ML estimates

Q: What does ML-DFT-r2SCAN give for SrZn2NiCu (C2/m, No. 12)?
A: The Im ε_inter at ħω = 1.5 eV is 18.4.

Q: What does ML-r²SCAN+rVV10 give for GaCdSe (R-3m)?
A: The c-axis hole effective mass is 0.53 m_e.

Q: What does ML-r²SCAN+rVV10 give for KTl2SbCl6 (P2_1/c, No. 14)?
A: The crystal binding energy relative to isolated atoms is 3.01 eV per atom.

Q: What does ML-r²SCAN with HSE06 band edges give for a Be vacancy defect in SrBe2AsP (I4mm, No. 107) (in the growth limit that most favours this defect) (remark: further charges may be stable)?
A: The formation energy at the VBM for charge state -1 is 1.78 eV.

Q: What does ML-r²SCAN+rVV10 give for La4Bi2PS (Imma)?
A: The abs. cross section per particle volume (small sphere in water, 400–700 nm) is 10.9 μm²/μm³.

Task: estimate the ML-DFT-r2SCAN result for NiMn5Zn2 (I4/mmm, No. 139).
Answer: electron spin polarisation at ε_F -18 %

Q: What does ML-r²SCAN+rVV10 give for Cs3NbS4 (Pnma)?
A: The Debye temperature from the mean phonon frequency is 286 K.

Q: What does ML-DFT-r2SCAN give for Ag2AlBSe4 (I-4, No. 82) (absolute temperature 300 K)?
A: The specific-heat-weighted anharmonic phonon linewidth in percent of frequency is 4.71.

Task: estimate the ML-r²SCAN+U shifted to the HSE06 gap result for Y2TbCrO6 (P21/c).
Answer: direct absorption onset at α = 10 μm⁻¹ 5.74 eV

Task: estimate the ML-DFT-r2SCAN result for Ga2RuNb3O12 (P2_1/c, No. 14).
Answer: net magnetization 0.001 μB/atom

Task: estimate the ML-r²SCAN+rVV10 shifted to the HSE06 gap result for Na3Bi3PtS8 (R-3m).
Answer: refractive index for 589 nm light polarised parallel to the c-axis 2.88

Q: What does ML-r²SCAN+rVV10 give for Ti2FeTe2S2 (C2/c)?
A: The universal anisotropic index is 0.66.

Task: estimate the ML-r²SCAN+rVV10 shifted to the HSE06 gap result for CeLaH2Br4 (P-6m2, No. 187).
Answer: direct absorption onset at α = 10 μm⁻¹ 6.12 eV

Task: estimate the ML-DFT-r2SCAN result for LaNb6Sn6 (P6/mmm, No. 191).
Answer: lowest unscreened intraband plasma energy over electric-field directions 2.04 eV

Task: estimate the ML-r²SCAN+U result for Hg3OF6 (P1, No. 1).
Answer: conduction-band density-of-states effective mass 1.13 m_e

Q: What does ML-DFT-r2SCAN give for RhCo2Pt (I-4m2, No. 119)?
A: The localized surface plasmon resonance quality factor −ε_1/ε_2 at 633 nm is 0.28.